According to ML-r²SCAN, a Ca4Hf2Cu4S5O5(010) slab (space group Pca21, #29) has an ionization potential of 4.37 eV. At the ML-r²SCAN level, a CoTi2Se4(312) slab (space group C2/m, #12) shows an adsorption energy of NH2 by r2SCAN of -0.11 eV.